Compound  Space group  Functional  Electron effective mass m* [m0]
Ca3ZnMnO6  C2/c  ML-r²SCAN+U  5.5
Mg2Cr2S5  C2/m, no. 12  ML-r²SCAN+rVV10  1.50
CdBe2Te3  Fdd2, no. 43  ML-r²SCAN+rVV10  0.43
GdHBrF  R-3m, no. 166  ML-r²SCAN+rVV10  17.7
Cs2RbBAsPtO6  Pnnm, no. 58  ML-r²SCAN+rVV10  8.2
Y3PbSF9  Fddd, no. 70  ML-r²SCAN  1.25
Ba2YPuO6  I4/m, no. 87  ML-r²SCAN+U  20.1
GaCoPO4  P1, no. 1  ML-r²SCAN+U  10.3
Na6Lu8O12(O2)3  P21/c  ML-r²SCAN+U  6.9
MgZn2Cu4Ni2O9  Fm-3m, no. 225  ML-r²SCAN  1.69
Al4ZrO8  C2/m, no. 12  ML-r²SCAN  1.38
PbGe3Se4  Pm, no. 6  ML-r²SCAN+rVV10  0.31
KNaLaNbO5  P4/nmm, no. 129  ML-r²SCAN  0.97
SrZrN2  R-3m  ML-r²SCAN  0.29
Al2CO (aluminum monoxycarbide)  Pna2_1, no. 33  ML-r²SCAN  0.34
TlCa2F5  Cmcm  ML-r²SCAN  0.84
NaLi2YAs2  P-3m1, no. 164  ML-r²SCAN  0.50
Cs2B2S3O13  P2_1/c, no. 14  ML-r²SCAN  0.59
Ge12H9InO6  Pmc2_1, no. 26  ML-r²SCAN+rVV10  0.75
Cs3IrF6  C2/m  ML-r²SCAN  3.7
C18H36N8O8S2  P-1  ML-r²SCAN+rVV10  8.3
Cs3RbZn2F8  P-3m1, no. 164  ML-r²SCAN+rVV10  0.51
BaLaAgTiO6  Pmma, no. 51  ML-r²SCAN  1.10
CsAs3  C2/m, no. 12  ML-r²SCAN+rVV10  0.56